README: all listed values are machine-learned estimates of what the stated method would give and should not be cited as calculations or measurements. Some random noise has been added.

System: the Rh(111)/corundum-type In2O3(0001) boundary decorated with F at a dose of 8.9e14 cm^-2 (remark: this method failed a lab check: a work of adhesion's change between two substrates); functional: surrogate r2SCAN+rVV10; interfacial work of separation (both surfaces relaxed, impurity retained by the one that binds it more strongly): 1.4 J/m2.
For a single Mg atom replacing Ge where HfSn (relaxed from COD 2310242) meets Ge(001) (remark: an idealized interface), surrogate r2SCAN gives the interfacial segregation energy as -1.80 eV.
Using surrogate r2SCAN, we find that the bulk-to-interface segregation energy for the Li_i defect where BaGe (relaxed from COD 2311050) meets Si(001) (remark: an idealized interface) is -0.2 eV.
As for Be on the Si sublattice at the buried interface of PtGe (MnP type)-covered Si(111) (remark: an idealized interface), the dopant segregation energy (best interface site relative to the semiconductor interior, negative if the interface is preferred) with surrogate r2SCAN comes out at -1.74 eV.
At the surrogate r2SCAN level, the interfacial segregation energy (energy at the preferred interface site, taking the semiconductor interior as zero) for the Ta2Co/Si(001) interface with the Zn_i defect (remark: an idealized interface) is -2.49 eV.
